Estimated by a model fitted to DFT

With surrogate r²SCAN+rVV10, we obtain for a PdCu3(110)/YFeO3(100) junction (remark: this method failed a lab check: work of separation) a work per unit area to separate the interface into two free surfaces of 2 J/m2.

Calculations on a BP(110)/In4Te3(010) junction with surrogate r²SCAN+rVV10 yield a work per unit area to separate the interface into two free surfaces of 0.7 J/m2.

With surrogate r²SCAN+rVV10, we obtain for a TiIr3(111)/Pa(101) junction a work per unit area to separate the interface into two free surfaces of 5.2 J/m2.

With surrogate r²SCAN+rVV10, we obtain for a NdSe(100)/TiSi2(001) [Cmcm] junction a work per unit area to separate the interface into two free surfaces of 1.5 J/m2.

With surrogate r²SCAN+rVV10, we obtain for a Zr(10-11)/KLaS2(10-11) junction (remark: this method failed a lab check: work of separation) a work per unit area to separate the interface into two free surfaces of 1.3 J/m2.

With surrogate r²SCAN+rVV10, we obtain for a Zr2InN(10-10)/CoSi2(111) junction a work per unit area to separate the interface into two free surfaces of 2.2 J/m2.

Calculations on a Cd(0001)/Ni3C(11-23) junction with surrogate r²SCAN+rVV10 yield a work per unit area to separate the interface into two free surfaces of 2.6 J/m2.

Calculations on a Be(0001)/rhombohedral GeTe(11-20) junction with surrogate r²SCAN+rVV10 (remark: this method failed a lab check: work of separation) yield a work per unit area to separate the interface into two free surfaces of 0.8 J/m2.

With surrogate r²SCAN+rVV10, we obtain for Fm-3m HfN(100) on Im-3m K(110) a work per unit area to separate the interface into two free surfaces of 0.4 J/m2.

Calculations on a LuMg(110)/Ba2ZnN2(110) junction with surrogate r²SCAN+rVV10 (remark: this method failed a lab check: work of separation) yield a work per unit area to separate the interface into two free surfaces of 2.1 J/m2.

Calculations on Fm-3m HfO2(111) on R-3m KLaTe2(0001) with surrogate r²SCAN+rVV10 yield a work per unit area to separate the interface into two free surfaces of 0.3 J/m2.

With surrogate r²SCAN+rVV10, we obtain for a LuIr2(111)/Te4O9(0001) junction (remark: this method failed a lab check: work of separation) a work per unit area to separate the interface into two free surfaces of 3.5 J/m2.

With surrogate r²SCAN+rVV10, we obtain for a Zr2Ni(211)/BP(100) junction (remark: this method failed a lab check: work of separation) a work per unit area to separate the interface into two free surfaces of 4.3 J/m2.

With surrogate r²SCAN+rVV10, we obtain for In(101) on B-ended YB2(0001) (aluminium diboride structure) (remark: this method has passed no lab check, and failed one on pairs that react) a reversible work per unit area to separate the interface into two free surfaces of 2.4 J/m2.

Calculations on a Pt2Si3(0001)/Si(110) junction with surrogate r²SCAN+rVV10 (remark: this method failed a lab check: work of separation) yield a work per unit area to separate the interface into two free surfaces of 2.5 J/m2.

With surrogate r²SCAN+rVV10, we obtain for a PtO2(010)/CdTe(110) junction a work per unit area to separate the interface into two free surfaces of 1.6 J/m2.

With surrogate r²SCAN+rVV10, we obtain for a Hf3Te2(001)/Ti2GaC(0001) junction a work per unit area to separate the interface into two free surfaces of 2.3 J/m2.

Calculations on a CrO2(101)/CoSn2(100) junction with surrogate r²SCAN+rVV10 yield a work per unit area to separate the interface into two free surfaces of 1.5 J/m2.

Calculations on a LaNi2(110)/SrS(100) junction with surrogate r²SCAN+rVV10 (remark: this method failed a lab check: work of separation) yield a work per unit area to separate the interface into two free surfaces of 0.9 J/m2.

With surrogate r²SCAN+rVV10, we obtain for an YH2(110)/Pd7Se2(001) junction a work per unit area to separate the interface into two free surfaces of 2.8 J/m2.

With surrogate r²SCAN+rVV10, we obtain for a WC(10-11)/NaInSe2(11-20) junction (remark: this method failed a lab check: work of separation) a work per unit area to separate the interface into two free surfaces of 1.9 J/m2.

With surrogate r²SCAN+rVV10, we obtain for a LaGa2(10-12)/VP(10-10) junction a work per unit area to separate the interface into two free surfaces of 1.8 J/m2.

Calculations on a Nb4N5(100)/ZnAl2S4(100) junction with surrogate r²SCAN+rVV10 (remark: this method failed a lab check: work of separation) yield a work per unit area to separate the interface into two free surfaces of 1.3 J/m2.

Calculations on a BaSnO3(110)/Pb3O4(100) junction with surrogate r²SCAN+rVV10 yield a work per unit area to separate the interface into two free surfaces of 1.3 J/m2.

With surrogate r²SCAN+rVV10, we obtain for a LaCu2(10-10)/TmAu(100) junction a work per unit area to separate the interface into two free surfaces of 2.8 J/m2.

With surrogate r²SCAN+rVV10, we obtain for a TaSi2(10-10)/RhTe(10-10) junction a work per unit area to separate the interface into two free surfaces of 2.2 J/m2.

Calculations on a Th(111)/Li3Sb(111) junction with surrogate r²SCAN+rVV10 (remark: this method failed a lab check: work of separation) yield a work per unit area to separate the interface into two free surfaces of 1 J/m2.

Calculations on a FeAl3Si2(001)/Au(100) junction with surrogate r²SCAN+rVV10 yield a work per unit area to separate the interface into two free surfaces of 3.6 J/m2.

With surrogate r²SCAN+rVV10, we obtain for a NdMg2(110)/Ba2HfS4(110) junction (remark: this method failed a lab check: work of separation) a work per unit area to separate the interface into two free surfaces of 1.2 J/m2.

Calculations on X1 oxyorthosilicate-structured La2SiO5(−101) covered by Al(001) with surrogate r²SCAN+rVV10 (remark: this method failed a lab check: a work of adhesion's change between two substrates) yield a reversible work per unit area to separate the interface into two free surfaces of 0.9 J/m2.

With surrogate r²SCAN+rVV10, we obtain for Mo-terminated CuAl2-structured Mo2B(001) covered by Ba(110) (remark: this method has passed no lab check, and failed one on pairs that react) a reversible work per unit area to separate the interface into two free surfaces of 1.9 J/m2.

With surrogate r²SCAN+rVV10, we obtain for a HfTe5(021)/NbP(101) junction a work per unit area to separate the interface into two free surfaces of 1.4 J/m2.